ML estimates for known or invented materials (not calculations).

[ML-r²SCAN] MgBe3Cr2Ge2N2 in P4mm: elastic tensor component C12 = 70 GPa